{"formula": "ScAg2Al5", "sg": "Pmma", "xc": "ML-DFT-r2SCAN", "incompressibility [GPa]": 97}